Rough figures, taken from calculations and perturbed at random.

Method: approximate HSE06; property: barrier to migration in the [0 0 1] direction; structure: molybdenum interstitial migration in zirconium(IV) silicate (I41/amd, tetragonal, zircon-type, 6+ charge state); value: about 1.39 eV.
Approximate r2SCAN | the AlN/GaN(0001) heterojunction with an interfacial H interstitial (2.85×10¹⁴ per cm²) | impurity segregation energy (interface minus bulk GaN) | 0.00 eV
With approximate r2SCAN+rVV10 with HSE06 band edges, the VBO (ZrO2 relative to Lu2Ti2O7) for the cubic ZrO2(110)/cubic Lu2Ti2O7(110) interface is about -0.10 eV.
Within the approximate r2SCAN approximation, the segregation energy relative to bulk germanium for Se in place of Ge or Si at the interface of Si0.5Ge0.5 on Ge(001) (1.55×10¹⁴ per cm²) (remark: the alloy is an ordered stand-in) takes the value about -0.2 eV.
The approximate r2SCAN data give the impurity segregation energy (interface minus bulk GaAs) for the GaAs/Ge(001) interface containing Li interstitials (0.78×10¹⁴ per cm²) as about -0.21 eV.
Modelling the crystalline MoVN2/Al2O3 interface, with 7 interfacial O atoms per nm² (remark: a learned potential made the glass) with approximate r2SCAN, one finds that the unrelaxed work of adhesion is about 2.77 J m⁻².
The predicted barrier to long-range migration in three dimensions for tin interstitial migration in scandium(III) oxide (Ia-3, cubic, bixbyite, 4+ charge state), using approximate r2SCAN, is about 2.31 eV.
As for Mg_Ge or Mg_Si at the Ge/Si(110) interface (1.59×10¹⁴ per cm²), the transfer energy from bulk Si to bulk Ge with approximate r2SCAN comes out at about -1.06 eV.
At the approximate r2SCAN level, the metastable (2+/+) CTL above the VBM for a substitutional fluorine impurity at the nitrogen site paired with a substitutional sulfur impurity at the nitrogen site in wurtzite gallium mononitride (P63mc, hexagonal) is about 1.13 eV.
Approximate r2SCAN predicts the solute-vacancy binding energy (positive = attractive) for niobium-vacancy-assisted migration of niobium-site platinum in columbium (Im-3m, cubic, bcc) to be about 0.3 eV.
The value we adopt for the approximate r2SCAN+rVV10 with HSE06 band edges VBO (Sn2S3 relative to GeSb2Te4) of Pnma Sn2S3(001) on R-3m GeSb2Te4(0001) is -1.12 eV.
Estimated metastable (−/2−) CTL below the CBM for a substitutional calcium impurity at the lanthanum site paired with a vacant aluminum site in rhombohedral perovskite lanthanum aluminum oxide (approximate HSE06): 4.74 eV.
This section concerns zinc interstitial migration in germanium oxide (P3121, trigonal, α-quartz, 2+ charge state), whose upper bound for the barrier height of long-range 3-D migration in approximate r2SCAN is about 1.40 eV.
Note on Sn substituting for Al, Ga or In at the In0.5Al0.5As/In0.5Ga0.5As(001) interface (1.44×10¹⁴ per cm²): ΔE for solute transfer (bulk In0.5Ga0.5As → bulk In0.5Al0.5As) with approximate r2SCAN is about 0.10 eV.
The approximate r2SCAN+rVV10 data give the rigid work of separation for GeSe monolayer/TaS2 as about 0.57 J m⁻².
Question: For Be_Ge or Be_Si at the interface between Si and the Si0.75Ge0.25(001) substrate (1.66×10¹⁴ per cm²) (remark: the alloy is an ordered stand-in), what is the partitioning energy (bulk Si minus bulk Si0.75Ge0.25) in approximate HSE06? Answer: 0.3 eV.
According to approximate HSE06, the (3+/2+) CTL above the VBM for a substitutional silicon impurity at the aluminum site paired with a vacant aluminum site in alpha-aluminium oxide (remark: Si_Al–v_Al(+3) can rearrange into a lower defect; the host may rearrange around Si_Al–v_Al(+3); Si_Al–v_Al(+2) can rearrange into a lower defect; the host may rearrange around Si_Al–v_Al(+2); Si_Al–v_Al can rearrange into a lower defect) equals about -0.08 eV.
Method: approximate r2SCAN (Ansatz, unrelaxed, k points: 4); property: ΔE_seg (bulk reference); structure: the B-for-Si substitution in layer 2 of a-Ti0.50Si0.50/Si interface sample 7 (site 4, NN: 1 Ti + 4 Si); value: about -0.4 eV.
